# Neural-network predictions for possibly hypothetical materials (not calculations)

We ran ML-r2SCAN+U shifted to the HSE06 gap on KNi₂AlO₆ (potassium nickel aluminum oxide) (No. 176) and found that its n(589 nm) is 2.31.
When cesium hydride (No. 225) is calculated with an ML model of an independent-particle absorption spectrum (r2SCAN, shifted to HSE06's gap), the n(589 nm) is 1.75.
When KCaHgCl5 (C2/c) is calculated with ML-r2SCAN+rVV10 shifted to the HSE06 gap, the n(589 nm) is 1.73.
We ran ML-r2SCAN+rVV10 shifted to the HSE06 gap on C₅H₄MgN₃O (No. 62) and found that its n(589 nm) is 1.82.
We ran ML-r2SCAN shifted to the HSE06 gap on V₂Sr₂IF₇ (No. 12) and found that its n(589 nm) is 1.70.
We ran ML-r2SCAN+rVV10 shifted to the HSE06 gap on Rb3TlIn4Te4Se4 (Cc) and found that its n(589 nm) is 2.82.
We ran ML-r2SCAN shifted to the HSE06 gap on Zn₄NiTe₅ (zinc nickel telluride) (No. 1) and found that its n(589 nm) is 3.20.
We ran ML-r2SCAN+rVV10 shifted to the HSE06 gap on C₁₀H₁₀Cl₂O₂ (No. 8) and found that its n(589 nm) is 1.77.
We ran an ML model of an independent-particle absorption spectrum (r2SCAN+rVV10, shifted to HSE06's gap) on TlDyS2 (R-3m) and found that its n(589 nm) is 2.75.
We ran ML-r2SCAN shifted to the HSE06 gap on Ag3Ga2AlS6 (I-4) and found that its n(589 nm) is 2.54.
We ran ML-r2SCAN shifted to the HSE06 gap on LiZn₂GaS₄ (lithium zinc gallium sulfide) (No. 121) and found that its n(589 nm) is 2.30.
When Co2GeS4 (Pmn21) is calculated with ML-r2SCAN shifted to the HSE06 gap, the n(589 nm) is 3.13.